Estimates for ideal, clean interfaces

[ML-r2SCAN+rVV10] cubic Nb3Pt (111)/cubic Sc3InN (111) junction: ideal work of separation = 3.3 J/m^2
[ML-r2SCAN+rVV10] cubic MgSe2 (100)/cubic ruthenium monosilicide (100) junction: ideal work of separation = 1.7 J/m^2
[ML-r2SCAN+rVV10] tantalum nitride (11-20) [P-6m2]/rhombohedral nickel subsulfide (01-12) junction: ideal work of separation = 3.6 J/m^2
[ML-r2SCAN+rVV10] P4/mmm MnPd(001) on P63/mmc Zr2InN(0001): ideal work of separation = 3.7 J/m^2
[ML-r2SCAN+rVV10] tetragonal Sr4As2O (110)/indium monoselenide (0001) [P-6m2] junction: ideal work of separation = 0.4 J/m^2
[ML-r2SCAN+rVV10] cubic lanthanum tristannide (110)/rhombohedral RbTmS2 (0001) junction (remark: this method failed a lab check: work of separation): ideal work of separation = 0.4 J/m^2
[ML-r2SCAN+rVV10] hexagonal SrPd5 (11-21)/C15 HfMo2 (111) junction: ideal work of separation = 4.5 J/m^2
[ML-r2SCAN+rVV10] orthorhombic Hf3AlN (010)/silica (101) [P4_12_12] junction (remark: this method failed a lab check: work of separation): ideal work of separation = 2.8 J/m^2
[ML-r2SCAN+rVV10] Pb(111) on Si-ended Mo5Si3(110) (W5Si3 structure) (remark: this method has passed no lab check, and failed one on pairs that react): ideal work of separation = 1.2 J/m^2
[ML-r2SCAN+rVV10] orthorhombic zirconium monosilicide (010)/tetragonal Nb5Se4 (110) junction: ideal work of separation = 1.4 J/m^2
[ML-r2SCAN+rVV10] I4/m Zr5Te4(110) on P-1 HfZrO4(110) [baddeleyite (110)] (remark: this method failed a lab check: work of separation): ideal work of separation = 1.3 J/m^2
[ML-r2SCAN+rVV10] hexagonal Ru2B3 (10-12)/rhombohedral nickel subsulfide (10-11) junction: ideal work of separation = 2.6 J/m^2
[ML-r2SCAN+rVV10] tetragonal yttrium disilicide (001)/cubic BaMoO3 (100) junction: ideal work of separation = 2.4 J/m^2
[ML-r2SCAN+rVV10] rhombohedral cuprous ferrite (01-12)/cubic barium stannate (100) junction: ideal work of separation = 1.8 J/m^2
[ML-r2SCAN+rVV10] monoclinic niobium diantimonide (20-1)/MAX-phase V2GaC (0001) junction: ideal work of separation = 3.4 J/m^2
[ML-r2SCAN+rVV10] Cmcm YGe(111) on R-3m Sb(0001): ideal work of separation = 0.8 J/m^2